Compound & Symmetry & Method & Estimated band gap E$_{g}$ [eV] \\
\hline
V2BC & Cmcm & ML-PBEsol & 0.00 \\
Na$_{9}$Mn$_{10}$O$_{20}$ & P$\bar{1}$ & ML-r2SCAN+U & 1.30 \\